Surrogate-model predictions

Q: What does surrogate HSE06 give for a single Lu atom replacing Si adjacent to Be on the Si sublattice in Si2N2O [Cmc21]?
A: The binding energy (positive if they attract) (Be_Si(-1) + Lu_Si(-1) → Be_Si–Lu_Si(-2)) is 0.39 eV.

Q: What does ML-estimated HSE06 give for the In_Ga-O_Ga pair in monoclinic Ga2O3?
A: The E_B (neutral) is 0.31 eV.

Q: What does ML-HSE06 give for a single Li atom replacing Ga as a nearest neighbour of an extra Na atom between lattice sites in wurtzite GaN?
A: The binding energy (positive if they attract) (Li_Ga(-1) + Na_i(+1) → Li_Ga–Na_i(0)) is 1.12 eV.

Task: estimate the surrogate r2SCAN result for Li hopping via vacancies in TiN [Fm-3m] (rock-salt, on N's site, paired with a vacancy of N).
Answer: activation energy for migration 3.38 eV

Q: What does surrogate HSE06 give for Be on Si's site next to Cl on Si's site in 4H-SiC?
A: The neutral complex dissociation energy is 4.25 eV.

Q: What does ML-HSE06 give for W occupying one In site directly beside one P atom in place of a host O atom in bixbyite In2O3?
A: The Fermi-level-dependent binding energy at the host's own trapped hole's level is -3.75 eV.

Q: What does surrogate HSE06 give for Te substituting for Ge with substitutional C on the Ge site as its nearest neighbour in germanium (remark: shallow levels aren't counted)?
A: The depth of the +2/+1 level below the CBM is 0.38 eV.

Q: What does estimated r2SCAN give for Te_O with a neighbouring V_O in the +2 charge state in tetragonal ZrO2?
A: The activation energy for migration is 2.48 eV.

Q: What does ML-estimated HSE06 give for the vanadium interstitial next to a lutetium-on-aluminum substitution in α-Al2O3 (remark: shallow levels aren't counted)?
A: The (0/+) donor level above the valence band is 6.08 eV.

Task: estimate the surrogate r2SCAN result for interstitially diffusing Ge [+2] in zinc-blende CdTe.
Answer: migration barrier 0.71 eV

Task: estimate the ML-estimated HSE06 result for substitutional Fe on the Al site next to substitutional S on the N site in wurtzite AlN [P63mc].
Answer: energy gain upon Fe_Al(0) + S_N(+1) → Fe_Al–S_N(+1) 0.25 eV

Q: What does surrogate HSE06 give for Ni at a C site beside Be substituting for C in C [Fd-3m]?
A: The pair binding energy at total charge +1 is 5.92 eV.

Q: What does ML-estimated HSE06 give for the Co_i-Cu_i complex in ferroelectric orthorhombic HfO2 (remark: shallow levels aren't counted)?
A: The transition level above valence band (+3/+2) is 2.56 eV.

Q: What does ML-estimated HSE06 give for As on B's site next to K on B's site in bulk hexagonal BN?
A: The binding energy (positive if they attract) (As_B(0) + K_B(-1) → As_B–K_B(-1)) is 2.17 eV.

Task: estimate the ML-predicted HSE06 result for a nearest-neighbor pair of substitutional W on the Al sublattice and Re substituting for La in rhombohedral LaAlO3 (remark: shallow levels aren't counted).
Answer: transition level below conduction band (0/-1) 0.86 eV

Q: What does estimated HSE06 give for Hf on the W sublattice and the Hf-on-W substitution side by side in 2H-WSe2?
A: The E_B (neutral) is 0.3 eV.

Task: estimate the ML-predicted HSE06 result for a complex of a boron atom occupying a germanium site and an antimony atom occupying a germanium site in zinc-blende SiGe (an ordered alloy).
Answer: energy released by the reaction B_Ge(-1) + Sb_Ge(+1) → B_Ge–Sb_Ge(0) 0.32 eV

Q: What does ML-predicted HSE06 give for a complex of a missing Be atom and interstitial Na in alpha-BeO?
A: The neutral complex dissociation energy is 9.29 eV.

Task: estimate the ML-HSE06 result for the Ag_Y-Mo_Y complex in C-type Y2O3.
Answer: binding energy of the complex formed via Ag_Y(-2) + Mo_Y(0) → Ag_Y–Mo_Y(-2) 0.27 eV

Task: estimate the surrogate HSE06 result for the +3 state of interstitial W atoms in YOF (rhombohedral).
Answer: hopping barrier for long-range diffusion 2 eV

Q: What does ML-predicted r2SCAN give for the +3 state of Y_i in Si [Fd-3m] (diamond-cubic)?
A: The rate-limiting migration barrier is 1.46 eV.

Task: estimate the ML-predicted HSE06 result for migration of interstitial carbon in MgO [Fm-3m] (rock-salt, charge -2).
Answer: migration energy 2.21 eV

Task: estimate the ML-predicted r2SCAN result for the interstitial S atom carrying total charge -2 in SnO [P4/nmm] (tetragonal).
Answer: migration barrier 0.41 eV

Task: estimate the surrogate HSE06 result for the first-neighbour pair formed by substitutional C on the O site and the In-on-Ge substitution in rutile GeO2 [P42/mnm] (remark: shallow levels aren't counted).
Answer: position of the +1/-1 level above the VBM 2.41 eV